These calculated values have been blurred a little, so none is exact

approximate HSE06 predicts that the 1NN complex of the C-on-O substitution with In occupying one Ga site in monoclinic Ga2O3 has a pair binding energy at total charge -1 of 0.06 eV.

approximate HSE06 predicts that Ta replacing a Mo atom next to interstitial H in bulk 2H-MoS2 has a complex binding energy with E_F at the conduction band's bottom of -0.21 eV.

approximate HSE06 predicts that an O atom at an interstitial site beside P replacing a Si atom in diamond cubic Si (space group Fd-3m) has a binding energy with pair and constituents neutral of 0.21 eV.

approximate HSE06 gives Sc on Ga's site next to interstitial Be in wurtzite GaN (space group P63mc) a binding energy for E_F pinned at mid-gap of 0.73 eV.

approximate HSE06 gives a nearest-neighbor pair of As in place of one Ga atom and As on the Ga site in zinc-blende GaAs a Fermi-level-dependent binding energy at the valence band's top of -0.93 eV.

approximate HSE06 predicts that Al replacing a Si atom next to Hf replacing a Si atom in β-Si3N4 has a binding energy (positive if they attract) (Fermi level at mid-gap) of -0.37 eV.

approximate HSE06 predicts that La on Zr's site next to a vacancy of O in m-ZrO2 has a binding energy (positive if they attract) (La_Zr(-1) + v_O(-1) → La_Zr–v_O(-2)) of -0.04 eV.

approximate HSE06 gives a complex of Mg replacing a B atom and a vacancy on the B site in h-BN (remark: Mg_B–v_B(-4) may not be converged; Mg_B–v_B can rearrange into a lower defect; v_B(-3) may not be converged; v_B can rearrange into a lower defect) a charge-conserving binding energy for Mg_B(-1) + v_B(-3) → Mg_B–v_B(-4) of -0.05 eV.

approximate HSE06 gives the nearest-neighbour pair of the Y_Hf substitutional defect and S at a site normally held by O in monoclinic HfO2 (remark: the host may rearrange around S_O–Y_Hf(+5); S_O–Y_Hf(+5) may not be converged; the host may rearrange around S_O(+6); S_O(+6) may not be converged; a level of S_O–Y_Hf may be missing) an energy gain upon S_O(+6) + Y_Hf(-1) → S_O–Y_Hf(+5) of 2.21 eV.

approximate HSE06 gives a complex of cadmium in place of one indium atom and a phosphorus atom occupying an indium site in zinc-blende InP (space group F-43m) a binding energy at E_F = the conduction band's bottom of 0.13 eV.

approximate HSE06 gives a complex of nitrogen at an oxygen site and a H_i interstitial in rhombohedral LaAlO3 a neutral-state association energy of 4.72 eV.

approximate HSE06 predicts that a nearest-neighbor pair of an O interstitial and a H_i interstitial in hexagonal La2O3 has a binding energy (positive if they attract) (H_i(+1) + O_i(0) → H_i–O_i(+1)) of 0.18 eV.

approximate HSE06 predicts that the nearest-neighbour configuration of a single Na atom replacing Sn and a vacant Sn site in litharge-type SnO has a binding energy evaluated at the conduction band's bottom of -0.17 eV.

approximate HSE06 gives a vacancy left by a missing Al atom as a nearest neighbour of the Zn_Al substitutional defect in 2H-AlN (remark: Zn_Al–v_Al can rearrange into a lower defect; v_Al can rearrange into a lower defect) an energy lowering upon pairing, Zn_Al(-1) + v_Al(-2) → Zn_Al–v_Al(-3) of -1.12 eV.

approximate HSE06 predicts that a complex of a La_Zr substitution and a W_Hf substitution in Hf0.5Zr0.5O2 in hafnia's polar orthorhombic form, with Hf and Zr in alternate (001) planes has a defect-pair binding energy for La_Zr(-1) + W_Hf(-2) → La_Zr–W_Hf(-3) of 0.07 eV.

approximate HSE06 gives one O atom in an interstitial position as a nearest neighbour of P substituting for Si in zinc-blende SiGe (space group F-43m) (an ordered alloy) (remark: P_Si–O_i(+1) can rearrange into a lower defect; P_Si(+1) can rearrange into a lower defect) a binding energy with the Fermi level at mid-gap of 0.55 eV.

approximate HSE06 predicts that the first-neighbour pair formed by substitutional C on the O site and one Hf atom in place of a host Al atom in α-Al2O3 (space group R-3c) has a binding energy of the +2 complex of -0.54 eV.

approximate HSE06 gives a nearest-neighbor pair of Be in place of one C atom and a B_C substitution in diamond an energy gain upon B_C(-1) + Be_C(+1) → B_C–Be_C(0) of 2.12 eV.

approximate HSE06 gives one O atom in place of a host C atom paired with the V_Si defect at nearest-neighbour distance in 3C-SiC (remark: v_Si can rearrange into a lower defect) a reaction energy gain for O_C(+2) + v_Si(-1) → O_C–v_Si(+1) of 4.03 eV.

approximate HSE06 gives the C_Si-Ga_Si pair in α-quartz SiO2 a binding energy (positive if they attract) (Fermi level at mid-gap) of 0.48 eV.

approximate HSE06 predicts that Li substituting for Zn next to S at an O site in wurtzite ZnO (remark: Li_Zn probably holds its hole too weakly here; the host may rearrange around S_O(+2)) has a defect-pair binding energy for Li_Zn(-1) + S_O(+2) → Li_Zn–S_O(+1) of 1.7 eV.

approximate HSE06 gives Ga on In's site next to a vacancy of O in bixbyite In2O3 a E_B (neutral) of 0.13 eV.

approximate HSE06 gives Hf at an In site paired with Zn substituting for Ga in crystalline InGaZnO4, with Ga and Zn ordered in rows a binding energy of the +1 complex of -0.05 eV.

approximate HSE06 gives interstitial H and Sn at a site normally held by In on neighbouring sites in In0.5Ga0.5As, with In and Ga in alternate (001) planes (the real alloy is mostly random) a binding energy (Fermi level at the conduction band's bottom) of 0.39 eV.

approximate HSE06 gives a single Y atom replacing Hf next to a single B atom replacing Si in hafnon, HfSiO4 a binding energy at E_F = the valence band's top of 1.1 eV.